Estimated by a model fitted to DFT

estimated r²SCAN+rVV10 run on Cmmm BiTi8O7(010) on Pnma ZrPtGe(100) finished: work of interfacial separation = 2.5 J/m2
estimated r²SCAN+rVV10 run on orthorhombic CuTe(001) grown on cubic AuZn(100) finished: work of interfacial separation = 1 J/m2
estimated r²SCAN+rVV10 run on fcc Cu(110) grown on cubic Mo₃Si(110) finished: work of interfacial separation = 4.3 J/m2
estimated r²SCAN+rVV10 run on film of Y(0001) on HfSiO₄(100) (zircon type) (remark: this method failed a lab check: a work of adhesion's change between two substrates) finished: work of separation (WoS) = 1.8 J/m2
estimated r²SCAN+rVV10 run on orthorhombic NbB(001) grown on CsCl-type NdHg(100) finished: work of interfacial separation = 3.1 J/m2
estimated r²SCAN+rVV10 run on anti-ThCr2Si2-type Gd₂BiO₂(001) grown on hexagonal Mg(0001) finished: work of interfacial separation = 1.7 J/m2
estimated r²SCAN+rVV10 run on rhombohedral CuRhO₂(011̄2) grown on cubic CdS(100) finished: work of interfacial separation = 1.3 J/m2
estimated r²SCAN+rVV10 run on cubic LaCd(100) grown on cubic LiCl(100) (remark: this method failed a lab check: work of separation) finished: work of interfacial separation = 0.5 J/m2
estimated r²SCAN+rVV10 run on cubic CaSe(100) grown on tetragonal LuPO₄(110) finished: work of interfacial separation = 0.5 J/m2
estimated r²SCAN+rVV10 run on Ba(110) on LiYF4(112) (scheelite structure) (remark: this method failed a lab check: a work of adhesion's change between two substrates) finished: work of separation (WoS) = 0.5 J/m2
estimated r²SCAN+rVV10 run on Pm-3m Pd3Sn(100) on P63/mmc MnSb(10-10) finished: work of interfacial separation = 2.6 J/m2
estimated r²SCAN+rVV10 run on film of Ga(010) on Si-terminated La₂SiO₅(010) (X1 oxyorthosilicate type) (remark: this method failed a lab check: a work of adhesion's change between two substrates) finished: work of separation (WoS) = 0.8 J/m2
estimated r²SCAN+rVV10 run on P63/mmc V2GaC(10-10) on F-43m GaSb(100) (remark: this method failed a lab check: work of separation) finished: work of interfacial separation = 1.4 J/m2
estimated r²SCAN+rVV10 run on chalcopyrite CuAlTe₂(110) grown on tetragonal CdSnP₂(110) finished: work of interfacial separation = 1.3 J/m2
estimated r²SCAN+rVV10 run on tetragonal CaHI(001) grown on rock-salt KH(100) finished: work of interfacial separation = 0.2 J/m2
estimated r²SCAN+rVV10 run on film of Ni(111) on B-terminated TaB₂(0001) (aluminium diboride type) (remark: this method has passed no lab check, and failed one on pairs that react) finished: work of separation (WoS) = 4.4 J/m2